Estimates for ideal, clean interfaces

At the ML-r2SCAN+rVV10 level, orthorhombic perovskite NaMgF3(101)/rhombohedral MnTiO3(01-12) shows a work of separation of 1.68 J/m².

At the ML-r2SCAN+rVV10 level, cubic TbHg(111)/orthorhombic SrCO3(001) (remark: this method failed a lab check: work of separation) shows a work of separation of 1.25 J/m².

According to ML-r2SCAN+rVV10, β-Ta2N(0001)/fcc Cu(110) has a work of separation of 4.29 J/m².

According to ML-r2SCAN+rVV10, cubic Pd3Sn(110)/tetragonal PrOI(001) (remark: this method failed a lab check: work of separation) has a work of separation of 0.62 J/m².